Machine-learning estimates, not calculations

When a film of Pt₆Si₅(001) [P2₁/m] on AuSn(101̄1) [P6₃/mmc] is calculated with surrogate r²SCAN+rVV10, the work of separation is 2.14 J/m².